Estimates, from a fitted model

Columns: ML-estimated Debye temperature [K]; ML-estimated volume per atom [Å³]; ML-estimated polycrystalline bulk modulus [GPa]
Li₀.₃TaS₁.₉₈O₀.₀₂ | 256 18.39 76
Cr₁.₀₂₈₅Ga₀.₁₈₁₅Te₂ | 198 25.8 46
Sn₃Sb₂ | 201 28.6 44
Zr₀.₆₇Ti₀.₃₃ | 285 21.4 90
Cs₃Sb₁₁ | 125 40.8 14
K₀.₂₅Cs₀.₇₅NdS₂ | 242 30.1 42
NaCoSi | 350 17.14 43
HfCo₂C₂ | 483 10.31 240
P₂Te₃ (P2₁/c, #14) | 160 29.1 20
V₄Re₂O | 372 12.80 270
NbReP₀.₁Si₀.₉ | 353 14.80 260
Mg₀.₉Y₀.₁ | 387 24.1 40
BrCrSe | 213 23.5 19
As₃Au | 225 22.0 65
BH₃C₅Br₂F₂ (C2/m, #12) | 184 14.68 9
B₀.₀₈Co₁.₉₂O₃ | 586 9.06 220
ScSb2Al5 (I4/mmm) | 316 20.1 67
Mn₂SiB | 665 10.27 180
LaAl₂Pd₃ | 302 18.16 120
Bi2PdRh | 178 20.9 110
AlSiIr (Cmcm, #63) | 377 14.37 200
Ti₀.₉Ta₀.₁ | 299 17.62 110
KNi2P2 | 283 18.52 46
Cr3Pd | 397 13.00 190
NiRhS | 347 13.33 160
Li14H15IO2 | 590 9.77 31
AuPdGe₂ | 229 17.12 120
Tb₃Au₉FeSi₅ | 216 17.84 130
Pd₁₃Eu | 256 15.85 170
BaP₂Ru₂ | 322 19.69 90
EuOs₄Si₁₂ | 438 14.90 180
BaIr₄Cd₂ | 191 19.52 130